Estimated by a model fitted to DFT

Within surrogate HSE06 hybrid DFT, the Al–Si complex (Al_Si–Si_O) in zircon-type hafnium orthosilicate is found to have a binding energy Eb for EF at midgap (isolated defects minus complex) of 0.31 eV. Nb_i migration in hexagonal lanthanum(III) oxide in P-3m1, No. 164 (+2 charge state) was studied in ML-r2SCAN meta-GGA, where its migration barrier equals 1.94 eV.